{"formula": "Al₃₉Tl₁₆Ge₁₃", "sg": "Cmcm", "xc": "ML-r2SCAN", "remark": "probably metallic, and in good metals electrons carry most of the heat", "minimum lattice contribution to the thermal conductivity [W/(m·K)]": 0.61}
{"formula": "Rb₂Cr₂UO₁₀", "sg": "P-1", "xc": "ML-r2SCAN shifted to the HSE06 gap", "photovoltaic efficiency limit of a 0.5 μm film from direct optical transitions [%]": 0}
{"formula": "TiPtCr", "sg": "Cmcm", "xc": "ML-r2SCAN", "interband ε_2 at 0.75 eV": 37}
{"formula": "PtMoO₄", "sg": "I4₁md", "xc": "ML-r2SCAN shifted to the HSE06 gap", "direct absorption onset at α = 1 μm⁻¹ [eV]": 1.4}